ML-DFT (r2SCAN) predicts that Cs<sub>16</sub>Sr<sub>7</sub>CaCd<sub>8</sub>F<sub>48</sub> (P2<sub>1</sub>) has a hole density-of-states effective mass of 10.8 m_e.
ML-DFT (r2SCAN) predicts that Sr2CuTeO6 (P2_1/c, No. 14) has a hole density-of-states effective mass of 3.00 m_e.